Estimates, from a fitted model

Columns: ML-estimated resistivity [μΩ·cm]; ML-estimated volume per atom [Å³]; ML-estimated total thermal conductivity [W/mK]
S3Sb7 121 26.8 1.2
Ti4Mn2O 110 13.57 6.6
Y(MnFe)2 124 15.61 8
Hf2Te2As 117 25.1 8
YPt2Pb 45.0 20.4 18
Ti5AgSb3 129 18.57 4.7
CeAl3Ni2 38.7 16.54 24
PrIr2Si2 46.8 16.84 22